# Predictions of a model fitted to DFT

According to ML-r2SCAN, EuGaGe₇Ru₃ (space group No. 167) has a plasma frequency of 1.80 eV.